Surrogate-model predictions

LaAlO3 [R-3c], interstitial N (N_i) diffusion, rhombohedral, 3- charge state / ML-predicted HSE06 / migration barrier 1.76 eV
GaAs [F-43m], interstitial Pd (Pd_i) diffusion, zinc-blende, neutral charge state / ML-r²SCAN / migration barrier 0.3 eV
SiC [P63mc], S migration by the vacancy mechanism, 4H, on C's site, paired with a vacancy of C, charge -2 / ML-estimated r²SCAN / migration barrier 3.91 eV
BN [F-43m], interstitial K (K_i) diffusion, zinc-blende, 1+ charge state / ML-HSE06 / migration barrier 1.88 eV
Cu2O [Pn-3m], interstitial Si (Si_i) diffusion, cuprite, neutral charge state / ML-HSE06 / migration barrier 0.68 eV
SnO2 [P42/mnm], S migration by the interstitial mechanism, rutile, charge -2 / ML-estimated r²SCAN / migration barrier 0.4 eV
Ge [Fd-3m], vacancy-assisted diffusion of substitutional F on Ge sites, diamond-cubic, neutral charge state / ML-predicted HSE06 / migration barrier 1.61 eV
TaC [Fm-3m], vacancy-assisted diffusion of substitutional Pt on Ta sites, rock-salt / surrogate r²SCAN / migration barrier 4.56 eV
ZnTe [F-43m], vacancy-assisted diffusion of substitutional Mn on Zn sites, zinc-blende, 2- charge state / estimated HSE06 / migration barrier 1.35 eV
Nb [Im-3m], interstitial F (F_i) diffusion, bcc / ML-estimated r²SCAN / migration barrier 0.77 eV
AlN [P63mc], C migration by the vacancy mechanism, wurtzite, on N's site, paired with a vacancy of N, charge -2 / ML-predicted r²SCAN / migration barrier 4.75 eV
GaN [P6_3mc], interstitial Zr (Zr_i) diffusion, wurtzite, 2+ charge state / ML-predicted r²SCAN / migration barrier 1.8 eV
C [Fd-3m], interstitial Zr (Zr_i) diffusion, diamond-cubic, 2+ charge state / ML-predicted r²SCAN / migration barrier 2.58 eV
AlAs [F-43m], vacancy-assisted diffusion of substitutional Nb on Al sites, zinc-blende, 1- charge state / ML-estimated r²SCAN / migration barrier 2 eV
ZnSe [F-43m], Br migration by the vacancy mechanism, zinc-blende, on Se's site, paired with a vacancy of Se, charge +3 / ML-predicted HSE06 / migration barrier 1.49 eV
HfZrO4 [Pc], interstitial As (As_i) diffusion, ordered ferroelectric, 1+ charge state / estimated HSE06 / migration barrier 1.19 eV